Surrogate-model predictions

ML-r2SCAN+rVV10 gives Pm-3n Nb3Ge(100) on I4/mmm TaNi2(001) an ideal work of separation (W<sub>sep</sub>) of 4.5 J/m².
ML-r2SCAN+rVV10 predicts that hexagonal SrCuAs(10-10) on top of cubic InP(110) has an ideal work of separation (W<sub>sep</sub>) of 1.03 J/m².
ML-r2SCAN+rVV10 gives Pu2C3-type Y<sub>2</sub>C<sub>3</sub>(100) on top of B2 NdHg(100) an ideal work of separation (W<sub>sep</sub>) of 2.47 J/m².
ML-r2SCAN+rVV10 gives cubic YPt<sub>3</sub>(111) on top of tetragonal Sr<sub>2</sub>Nb<sub>5</sub>O<sub>9</sub>(001) an ideal work of separation (W<sub>sep</sub>) of 1.82 J/m².
ML-r2SCAN+rVV10 predicts that orthorhombic Ru<sub>5</sub>Si<sub>3</sub>(110) on top of tetragonal InGaP<sub>2</sub>(100) [zincblende (110)] (remark: this method failed a lab check: work of separation) has an ideal work of separation (W<sub>sep</sub>) of 2.89 J/m².
ML-r2SCAN+rVV10 gives cubic PtAl(110) on top of cubic ScPt<sub>3</sub>(111) an ideal work of separation (W<sub>sep</sub>) of 3.32 J/m².
ML-r2SCAN+rVV10 predicts that P6/mmm HfB2(0001) on Pm-3m YMg(100) has an ideal work of separation (W<sub>sep</sub>) of 4.29 J/m².
ML-r2SCAN+rVV10 predicts that L12 ThRh<sub>3</sub>(100) on top of hexagonal MoC(10-10) has an ideal work of separation (W<sub>sep</sub>) of 5.87 J/m².
ML-r2SCAN+rVV10 gives Pnma HfSi(210) on Pm-3m TmAu(110) an ideal work of separation (W<sub>sep</sub>) of 2.44 J/m².
ML-r2SCAN+rVV10 predicts that hexagonal LaCu<sub>2</sub>(0001) on top of MgCu2-type YPt<sub>2</sub>(111) has an ideal work of separation (W<sub>sep</sub>) of 3.08 J/m².
ML-r2SCAN+rVV10 gives hexagonal PtSb(10-10) on top of hexagonal Nb<sub>3</sub>Se<sub>4</sub>(10-10) an ideal work of separation (W<sub>sep</sub>) of 1.12 J/m².
ML-r2SCAN+rVV10 gives Fm-3m Al(111) on P63/mmc Nb2GaC(0001) an ideal work of separation (W<sub>sep</sub>) of 3.9 J/m².
ML-r2SCAN+rVV10 gives Fm-3m Rh(110) on Pm-3m LaMg(110) an ideal work of separation (W<sub>sep</sub>) of 4.17 J/m².
ML-r2SCAN+rVV10 predicts that rhombohedral Pd<sub>20</sub>Te<sub>7</sub>(01-12) on top of orthorhombic Pd<sub>3</sub>Te<sub>2</sub>(010) has an ideal work of separation (W<sub>sep</sub>) of 1.94 J/m².
ML-r2SCAN+rVV10 predicts that tetragonal TiSb<sub>2</sub>(112) on top of hexagonal CaIn<sub>2</sub>P<sub>2</sub>(0001) (remark: this method failed a lab check: work of separation) has an ideal work of separation (W<sub>sep</sub>) of 1.57 J/m².
ML-r2SCAN+rVV10 predicts that I-42d CuAlS2(101) on Pnnm RuP2(010) has an ideal work of separation (W<sub>sep</sub>) of 0.99 J/m².
ML-r2SCAN+rVV10 gives Fe(110) on TaN(11−20) (ε-TaN structure) (remark: this method has passed no lab check, and failed one on pairs that react) a separation work of 3.18 J/m².
ML-r2SCAN+rVV10 gives tetragonal Ba<sub>2</sub>Nb<sub>5</sub>O<sub>9</sub>(001) on top of tetragonal TaAs(001) an ideal work of separation (W<sub>sep</sub>) of 2.46 J/m².
ML-r2SCAN+rVV10 gives tetragonal TiGa<sub>3</sub>(001) on top of face-centered cubic Al(111) an ideal work of separation (W<sub>sep</sub>) of 2.53 J/m².
ML-r2SCAN+rVV10 predicts that FeB-type TiB(210) on top of rhombohedral RbNdSe<sub>2</sub>(10-14) (remark: this method failed a lab check: work of separation) has an ideal work of separation (W<sub>sep</sub>) of 1.24 J/m².
ML-r2SCAN+rVV10 predicts that Pm-3m ScAl3(110) on I4/mcm CuAl2(110) has an ideal work of separation (W<sub>sep</sub>) of 2.56 J/m².
ML-r2SCAN+rVV10 predicts that I4/mcm Ta2B(001) on I4mm BaSrTi2O6(110) [perovskite (100)] (remark: this method failed a lab check: work of separation) has an ideal work of separation (W<sub>sep</sub>) of 3.38 J/m².
ML-r2SCAN+rVV10 gives tetragonal HfH<sub>2</sub>(101) on top of CsCl-type YAg(110) an ideal work of separation (W<sub>sep</sub>) of 1.94 J/m².
ML-r2SCAN+rVV10 predicts that P63/mmc Mg(0001) on Fm-3m Ni(110) has an ideal work of separation (W<sub>sep</sub>) of 3.1 J/m².